Estimates, from a fitted model

# ML-estimated Debye temperature [K]
Ti$_{0.25}$Nb$_{0.75}$SnPd$_{2}$ 191
LaMn$_{2}$O$_{4}$ 421
LiAlGeTe$_{4}$ 184
YbAl$_{3}$Ga$_{7}$ 273
ZnNi$_{3}$P 331
CoAgTe$_{2}$ 199
CdPd2In 221
CdCu$_{3}$Ru$_{4}$O$_{12}$ 476